crystal	method	estimated band gap of the first layer [eV]
In$_{0.9375}$Al$_{0.0625}$As$_{0.125}$P$_{0.875}$/GaAs heterojunction grown on GaAs(001)	ML-HSE06 + SOC	1.41
ZnSe/Zn0.125Cd0.5625Mg0.3125S0.5Se0.5 on InP(001)	ML-HSE06 + SOC	1.94
GaAs/In0.9375Ga0.0625P on InP(001)	ML-HSE06 + SOC	0.65
Cd$_{0.625}$Zn$_{0.375}$Se/Hg$_{0.25}$Zn$_{0.375}$Cd$_{0.1875}$Mg$_{0.1875}$Se heterojunction grown on Zn$_{0.625}$Cd$_{0.375}$Se(001)	ML-HSE06 + SOC	1.59